Crystal & Symmetry & System & Functional & Remark & Result \\
\hline
CsMgTeBr & P31m & - & ML-r2SCAN+rVV10 & - & m_e* 0.3 m_e \\
a-Ga0.51Ta0.43Al0.06O1.93 & - & - & ML-DFT (r2SCAN) & a learned potential made the glass & energy of formation -2.7 eV/atom \\
CsHgHF6 & Cm & - & ML-DFT (r2SCAN) & - & hole effective mass 7 m_e \\
ScTi on top of amorphous HfO2 & - & - & ML-DFT (r2SCAN) & a learned potential made the glass; this method failed a lab check & Φ_m,eff 3.4 eV \\
amorphous silicon aluminum scandium oxynitride (Al/(Si+Al+Sc) = 0.12, Sc/(Si+Al+Sc) = 0.1, N/(N+O) = 0.3) & - & - & ML-DFT (r2SCAN) & a learned potential made the glass & predicted band gap (tail states included) 3.2 eV \\
amorphous Sc0.9Si0.1O1.55 in contact with single-layer MoS2 & - & - & ML-r2SCAN with hybrid band edges & a learned potential made the glass; this method failed a lab check & electron barrier height 2.8 eV \\
HgCd3S4 & P-43m & mercury-site thulium, at the allowed chemical potentials that minimize its formation energy & ML-r2SCAN+rVV10 with HSE06 band edges & further charges may be stable & E_form (E_F at midgap) 0.6 eV \\
CdS1−xSex (x = 0.5625)/In0.5Al0.125Ga0.375Sb (substrate: In0.125Ga0.875Sb(001)) & - & - & ML-HSE06 + SOC & this method failed a lab check & valence band offset ΔE_v (positive if lower in the second layer) -1.6 eV \\